Output of a DFT surrogate for materials that may not exist (not first-principles results)

Q: What does ML-HSE06+SOC give for AlP0.375As0.625/Al0.125Ga0.875As0.8125P0.1875 (substrate: GaAs(001)) (remark: this method failed a lab check)?
A: The electron barrier from the first layer into the second is 0.3 eV.

Q: What does ML-r²SCAN with hybrid band edges, after melting in r²SCAN give for amorphous Y0.9Nd0.1O1.5 on Si (remark: this method failed a lab check; 4f levels left out)?
A: The electron barrier is 1.6 eV.

Task: estimate the ML-r²SCAN result for the (311) surface plane of CuZnPd (F-43m, No. 216).
Answer: surface energy 1.4 J/m2

Task: estimate the ML-r²SCANh result for ZnAu2SiS4 (I-42d, No. 122).
Answer: electronic permittivity 6.0

Q: What does ML-r²SCAN give for a neutral vacant N site (Va_N) in Sr2Si5N8 (Pmn21, No. 31) (μ_N at the N-rich limit)?
A: The defect formation energy is 4.8 eV.

Task: estimate the ML-r²SCAN result for Na2ZnIn2 (P6422, No. 181).
Answer: bulk modulus 30 GPa

Task: estimate the ML model of a dielectric-dependent hybrid+SOC result for Pb0.5Ca0.5SnO3/AgNbO3 (substrate: BaHf0.25Ti0.75O3(001)) (remark: this method failed a lab check).
Answer: electron barrier from the first layer into the second -1.1 eV

Task: estimate the ML model of a dielectric-dependent hybrid+SOC result for NaSb0.25Ta0.75O3/Y0.5La0.5ScO3 (substrate: KTa0.75Sb0.25O3(001)) (remark: this method failed a lab check).
Answer: hole barrier from the first layer into the second -0.3 eV